Surrogate-model predictions for materials that may not exist:

crystal; symmetry; method; result
Ba6As2O11; P1; ML-DFT-r2SCAN; effective mass of holes 10.5 m0
NaPtPS4; I4/mcm, tetragonal; ML-r²SCAN+rVV10; effective mass of holes 1.51 m0
CdPdO2; Cmcm, orthorhombic; ML-DFT-r2SCAN; effective mass of holes 0.96 m0
CsLiThBr6; P-31c; ML-r²SCAN+rVV10; effective mass of holes 12.0 m0
K2Mg3F8; C2/m, monoclinic; ML-DFT-r2SCAN; effective mass of holes 16.0 m0
C22H30O6V2; P-1; ML-r²SCAN+rVV10; effective mass of holes 14.3 m0
Sr3Zn3Fe2PdF18; P3m1, trigonal; ML-DFT-r2SCAN; effective mass of holes 27.1 m0
Sc16W16PN47; P1, triclinic; ML-HSE06 with spin-orbit coupling where it matters, averaged at 300 K, over all directions; ⟨mh*⟩ (HSE06) 2.96 m0
Ga2SeO2; Cc, monoclinic; ML-r²SCAN+rVV10; effective mass of holes 1.53 m0
Li2BiPaO6; R-3; ML-DFT-r2SCAN; effective mass of holes 2.14 m0
Sr2ZnSi2O7; C2/c, monoclinic; ML-DFT-r2SCAN; effective mass of holes 3.6 m0
Ba3HfO5; P2_1, monoclinic; ML-DFT-r2SCAN; effective mass of holes 4.9 m0
Sm3Be10Cu3C8N16; R3m, rhombohedral; ML-r²SCAN+rVV10; effective mass of holes 1.44 m0
RbCaMoO4Cl; P21/m; ML-DFT-r2SCAN; effective mass of holes 7.8 m0
K3Li3Sc2F12; Ia-3d, cubic; ML-DFT-r2SCAN; effective mass of holes 22.4 m0
TiIrZnAl; F-43m, cubic; ML-DFT-r2SCAN; effective mass of holes 0.81 m0
K2SO4; Cmcm, orthorhombic; ML-DFT-r2SCAN; effective mass of holes 6.9 m0
CsBeCeCl4; P2_1/m, monoclinic; ML-r²SCAN+rVV10; effective mass of holes 16.7 m0
Cs2SnTeS2; C2/m; ML-r²SCAN+rVV10; effective mass of holes 1.70 m0
Cu2ScInBr6; R-3; ML-r²SCAN+rVV10; effective mass of holes 2.94 m0
Rb2NaLiO2; R3m; ML-r²SCAN+rVV10; effective mass of holes 6.7 m0
C10H9BrGa4OS; P-1, triclinic; ML-r²SCAN+rVV10; effective mass of holes 5.8 m0
Li4Ge3TeO10; P1, triclinic; ML-DFT-r2SCAN; effective mass of holes 6.3 m0
Na2HgSnTe4; I-42m, tetragonal; ML-r²SCAN+rVV10; effective mass of holes 0.65 m0
Na2CuSbS3; P2_1/c, monoclinic; ML-DFT-r2SCAN; effective mass of holes 1.91 m0
SrCuSbOSe2; P2_1/m, monoclinic; ML-DFT-r2SCAN; effective mass of holes 1.71 m0
Ca7CdZn8O16; C2/m, monoclinic; ML-DFT-r2SCAN; effective mass of holes 1.90 m0
C4H6Al4O4; P-1; ML-r²SCAN+rVV10; effective mass of holes 3.5 m0
Ba2SrCa12S15; I4/mmm; ML-DFT-r2SCAN; effective mass of holes 0.94 m0
La4LuSc2AlO12; P-1; ML-DFT-r2SCAN; effective mass of holes 2.51 m0
PbW(BO3)2; P2_1/c, monoclinic; ML-r²SCAN+U; effective mass of holes 3.9 m0
Rb4Mg3H10; Cmce, orthorhombic; ML-DFT-r2SCAN; effective mass of holes 2.63 m0